Estimates from a network trained on simulations.

[ML-r2SCAN] Ta2Ni3Sb2 in #12: bulk modulus = 114 GPa
[ML-r²SCAN+rVV10] amorphous Hf44Si39Zr17 oxynitride with 47% N (remark: a learned potential made the glass): volumetric mass density = 6.64 g/cm3
[ML-r2SCAN] amorphous SiO2/HfO2 with a dipole layer of Ra oxide (10.9×10¹⁴ cations/cm²) (remark: a learned potential made the glass; this method failed a lab check; the HfO2 is largely crystalline): ΔVth = -1.120 V
[ML-r²SCAN on a learned potential's paths] Ti5Pt3 in #193, V_Ti migration, path: the easiest: migration barrier Em = 0.85 eV
[ML-r²SCAN+rVV10] Ni(111)/RuB2(210) (remark: this method failed a lab check): reversible work per unit area to separate the interface into two free surfaces = 3.92 J/m^2
[ML-r2SCAN] Fe4In3 in I4/mmm: unscreened plasma frequency = 5.04 eV
[ML-r²SCAN+rVV10 with HSE06 band edges] CsBa2GaTe4 in #62, Sr substitutional on Cs (Sr_Cs) (remark: further charges may be stable): (+/0) donor level above the valence band = 1.96 eV
[ML-r²SCAN+rVV10] CuAu(101) on TiAl-ended Ti3AlC(001) (antiperovskite structure) (remark: this method failed a lab check): reversible work per unit area to separate the interface into two free surfaces = 3.05 J/m^2
[ML-r2SCAN] Ba3Mn4CrGa10Cu2 in #121: bulk modulus = 58 GPa
[ML-r²SCAN+rVV10] non-crystalline Ge25Se56S19 (remark: a learned potential made the glass): formation energy per atom = -0.16 eV/atom
[ML-r²SCAN with HSE06's shift] amorphous Te85Ta15 oxide (remark: a learned potential made the glass; this method failed a lab check): predicted Tauc-plot optical bandgap = 3.61 eV
[ML-r2SCAN] a-SiO2/a-HfO2 interface with Po–Ga oxide interlayer (cation ratio 75:25) (remark: a learned potential made the glass; this method failed a lab check; the HfO2 is largely crystalline): ΔVth = -0.720 V
[ML-r2SCAN] Rh in Al at 450 K: grain boundary segregation free energy = -0.52 eV
[ML-r²SCAN+rVV10 with HSE06 band edges] CoAl(110)/SnO2(101): electron barrier height = -0.23 eV
[ML-r2SCAN] Ti5Mn4Ru in #123: bulk modulus = 111 GPa
[ML-r²SCAN+rVV10] bilayer Mg3Si4O10(OH)2 (remark: this method failed a lab check): energy per unit area required to separate the layers = 0.247 J/m^2